Output of a DFT surrogate.

We ran ML-r2SCAN on scandium in aluminum at 550 K and found that its grain-boundary segregation free energy ΔG_seg is -0.38 eV.
When the (112) surface of LiTi5Ru6 [Immm] is calculated with ML-r2SCAN, the surface energy per unit area is 2.69 J/m².
We ran ML-r2SCAN on Sr4Ca3Zr2In2O14 [I41cd] and found that its rigidity modulus is 65 GPa.
We ran ML-r2SCAN+rVV10 on the (010) facet of NaNbO3 [Cc] and found that its E_vac − E_VBM is 6.51 eV.
We ran ML-r2SCAN+rVV10 with HSE06 band edges on MnSe (100) covered by SnNb2O6 (100) and found that its valence band offset ΔEv (positive if lower in MnSe) is -1.29 eV.
When Os(0001) on LaAlO3(10−14) (rhombohedral perovskite structure) is calculated with ML-r2SCAN+rVV10 with HSE06 band edges, the n-type barrier height is 1.89 eV.
When monolayer SnO on Re(0001) is calculated with ML-r2SCAN+rVV10 with HSE06 band edges (remark: this method failed a lab check), the n-type barrier height is 1.59 eV.
When La2CuAlO6 [C2] is calculated with ML-r2SCAN+U (remark: without LO-TO splitting), the highest optical phonon frequency at Γ is 702 1/cm.
When BaPu(PO4)2 [C2/m] is calculated with ML-r2SCAN+U, the rigidity modulus is 33.8 GPa.
We ran ML-r2SCAN+D3 on melt-quenched amorphous germanium-silicon-antimony-sulfur (19 at.% Ge, 31 at.% Si, 35 at.% Sb and 15 at.% S) (remark: a learned potential made the glass) and found that its estimated Eg excluding tail states is 1.22 eV.
We ran ML-r2SCAN on the (010) facet of Rh3Sn [Cmcm] and found that its adsorption energy of CO calculated with the r²SCAN functional is -2.06 eV.
We ran ML-r2SCAN+rVV10 on TaRu (101) grown on ferroelectric orthorhombic ZrO2 (100) (remark: this method failed a lab check) and found that its interfacial work of separation is 2.66 J/m².
When MgCd(NO2)4·2H2O [C2/c] is calculated with ML-r2SCAN, the formation enthalpy is -0.82 eV per atom.
When melt-quenched amorphous arsenic-phosphorus-sulfur (56 at.% As, 12 at.% P and 32 at.% S) is calculated with ML-r2SCAN+D3 (remark: a learned potential made the glass), the energy of formation per atom is 0.02 eV per atom.
We ran ML-RPBE on the (310) surface of TiNb13Sn6Pt12 [C2/m] and found that its RPBE adsorption energy of H is -0.70 eV.
When β-AlGaO3/β-Al0.75In0.5Ga0.75O3 on β-AlGaO3(010) is calculated with an ML model of a dielectric-dependent hybrid+SOC (remark: this method failed a lab check), the valence band offset ΔEv (positive if lower in β-Al0.75In0.5Ga0.75O3) is -0.13 eV.
We ran ML-r2SCAN on TlBaF5 [C2/c] (remark: without LO-TO splitting) and found that its highest optical phonon frequency at Γ is 463 1/cm.
When C7H10NO6P [P-1] is calculated with ML-HSE06, the estimated electronic band gap is 4.38 eV.
We ran ML-r2SCAN on La2O2S [P-3m1] and found that its hole mass is 1.60 m0.
We ran an ML model of the study of adsorption in HSE06 (starting from r2SCAN's structures) on the (11-22) facet of U5Si3N [P63/mcm] and found that its energy of nitrogen adsorption with the Heyd–Scuseria–Ernzerhof (HSE06) functional is -2.47 eV.
When Ba2Lu3Si2O8F5 [P1] (at 300 K) is calculated with ML-r2SCAN, the κ_lat without phonon-isotope scattering is 1.63 W/m·K.
When a Pb/ZnO (000-1) stack is calculated with ML-r2SCAN with HSE06 band edges (remark: this method failed a lab check), the n-type barrier height is 0.55 eV.
We ran ML-r2SCAN+rVV10 on amorphous Si27Ge27Se24Te22 (remark: a learned potential made the glass) and found that its ΔE_form is -0.04 eV per atom.
We ran ML-r2SCAN+rVV10, quasi-harmonic to first order on Ba4Cr2US9 [P321] and found that its direction-averaged linear expansion coefficient αL(300 K) computed with the r2SCAN functional is 12.1 ×10⁻⁶ K⁻¹.
When the (100) facet of Li3P [Pm-3n] is calculated with ML-r2SCAN, the E_vac − E_VBM is 2.85 eV.
When SrMgSi2P4 [I-4] is calculated with ML-r2SCAN, the hole mass is 0.67 m0.
We ran ML-HSE06 on BaBiO(AsO4) [P-3m1] and found that its high-frequency relative permittivity is 3.49.
When InF3 [Pnma] is calculated with ML-r2SCAN (remark: without LO-TO splitting), the highest optical phonon frequency at Γ is 593 1/cm.
When Pb3CuRu4O14 [R-3m] is calculated with ML-HSE06, the estimated electronic band gap is 0.00 eV.
When the (010) surface of LaCrS3 [Pnma] (from the bulk band edges) is calculated with ML-HSE06, the E_vac − E_VBM is 5.51 eV.
We ran ML-r2SCAN on CaPrSi2 [Pmma] and found that its K0 is 65 GPa.
We ran ML-r2SCAN+rVV10 on CsBeBr3 [C2/m] and found that its hole mass is 3.6 m0.